# Learned estimates of DFT results for possibly hypothetical materials (not simulated directly)

When Bi4SrNb3S12 (Cm) is calculated with ML-r²SCAN, the solar absorptance of an opaque sample is 66.4 %.
We ran ML-r2SCAN shifted to the HSE06 gap on Ni2Sn3S8 (P4_2mc) and found that its direct absorption onset at α = 10 μm⁻¹ is 2.38 eV.
When Ba8Ag5Mn (I-4) is calculated with ML-r²SCAN, the D(E_F) is 0.92 per eV per atom.
When HfLaAu2 (P4/mmm) is calculated with ML-r²SCAN, the interband ε_2 at 2 eV is 15.1.
When MgTaAu4Ga2 (P4/mmm) is calculated with ML-r²SCAN, the R(550 nm) is 61.7 %.
We ran ML-r²SCAN on Ba2PtAu3Ge4 (P-4m2) and found that its minimum plasma frequency is 2.71 eV.
When a (10-10)-oriented surface of Cs2MnF6 (caesium hexafluoromanganate(IV)) (P6_3mc) (from the bulk band edges) is calculated with ML-r2SCAN+U, the conduction band minimum below the vacuum level is 3.34 eV.
When LaCo (Cmcm) is calculated with ML-r2SCAN+rVV10, the energetic preference for ferromagnetism over the lowest-lying alternative ordering is -32 meV per magnetic atom.
When MgGe3O6 (P312) is calculated with ML-r²SCAN, the estimated minimum direct band gap is 3.45 eV.
We ran ML-r²SCAN on Ba2Zr3Zn6Ni10As10 (P4/mbm) and found that its interband ε_2 at 0.75 eV is 30.8.
When Y4AuC2Bi (P3m1) is calculated with ML-r²SCAN, the R(633 nm) is 46.6 %.
We ran ML-r²SCAN on Sr6SiO8 (Fm-3m) and found that its polaronic binding energy of a conduction electron is 146 meV.